ZrCr2/SiGe(001) contact by ML-r2SCAN with HSE06 band edges (remark: this method failed a lab check) => n-type Schottky barrier height 0.5 eV
HfMo2/3C-SiC(001) contact by ML-r2SCAN with HSE06 band edges (remark: this method failed a lab check) => n-type Schottky barrier height 0.4 eV
ScSb/CdTe(001) contact by ML-r2SCAN with HSE06 band edges (remark: this method failed a lab check) => n-type Schottky barrier height 0.3 eV
CuS/GaN(0001) contact by ML-r2SCAN with HSE06 band edges (remark: this method failed a lab check) => n-type Schottky barrier height 0.6 eV
NbN/4H-SiC(0001) contact by ML-r2SCAN with HSE06 band edges (remark: this method failed a lab check) => n-type Schottky barrier height 1.5 eV
Mo2N on InGaAs2(110) by ML-r2SCAN with HSE06 band edges (remark: this method failed a lab check) => n-type Schottky barrier height -0.2 eV
ScH2 on AlGaSb2(001) by ML-r2SCAN with HSE06 band edges (remark: this method failed a lab check) => n-type Schottky barrier height 0.3 eV
LaH2/InGaP2(001) contact by ML-r2SCAN with HSE06 band edges (remark: this method failed a lab check) => n-type Schottky barrier height 0.4 eV
Zr2Si/CdS(0001) contact by ML-r2SCAN with HSE06 band edges (remark: this method failed a lab check) => n-type Schottky barrier height -0.3 eV
ScIr/Ge(001) contact by ML-r2SCAN with HSE06 band edges (remark: this method failed a lab check) => n-type Schottky barrier height 0.3 eV
Ni3Ge/AlGaSb2(001) contact by ML-r2SCAN with HSE06 band edges (remark: this method failed a lab check) => n-type Schottky barrier height 0.5 eV
SrGe on ZnO(0001) by ML-r2SCAN with HSE06 band edges (remark: this method failed a lab check) => n-type Schottky barrier height -0.8 eV
TiSe/6H-SiC(0001) contact by ML-r2SCAN with HSE06 band edges (remark: this method failed a lab check) => n-type Schottky barrier height 0.5 eV
NbH2 on Ge(111) by ML-r2SCAN with HSE06 band edges (remark: this method failed a lab check) => n-type Schottky barrier height 0.6 eV
MoAl5/Si(001) contact by ML-r2SCAN with HSE06 band edges (remark: this method failed a lab check) => n-type Schottky barrier height 0.5 eV
Hf3Rh5/AlGaN2(000-1) contact by ML-r2SCAN with HSE06 band edges (remark: this method failed a lab check) => n-type Schottky barrier height 1.9 eV
Zr2Si/AlN(000-1) contact by ML-r2SCAN with HSE06 band edges (remark: this method failed a lab check) => n-type Schottky barrier height 2.0 eV
ZrIr2/AlN(10-10) contact by ML-r2SCAN with HSE06 band edges (remark: this method failed a lab check) => n-type Schottky barrier height 2.9 eV
VN/In2AsP(001) contact by ML-r2SCAN with HSE06 band edges (remark: this method failed a lab check) => n-type Schottky barrier height 0.0 eV
VGe2 on β-Ga2O3(001) by ML-r2SCAN with HSE06 band edges (remark: this method failed a lab check) => n-type Schottky barrier height 0.4 eV
NbCr2/InGaAs2(001) contact by ML-r2SCAN with HSE06 band edges (remark: this method failed a lab check) => n-type Schottky barrier height 0.0 eV
Hf2Au/ZnS(001) contact by ML-r2SCAN with HSE06 band edges (remark: this method failed a lab check) => n-type Schottky barrier height 0.9 eV
Ni2Ge/GaN(0001) contact by ML-r2SCAN with HSE06 band edges (remark: this method failed a lab check) => n-type Schottky barrier height 1.1 eV
RhSi/4H-SiC(000-1) contact by ML-r2SCAN with HSE06 band edges (remark: this method failed a lab check) => n-type Schottky barrier height 1.5 eV